Estimated by a model fitted to DFT

Crystal & Symmetry & Case & Functional & Result \\
\hline
HfO2 & - & Fe_int carrying total charge +3, monoclinic & ML-predicted r2SCAN & migration energy 3.25 eV \\
theta-Al$_{2}$O$_{3}$ & C2/m & O vacancy paired with a vanadium interstitial defect & surrogate HSE & association energy (Fermi level at the conduction band minimum, energy cost of separating the pair) 1.63 eV \\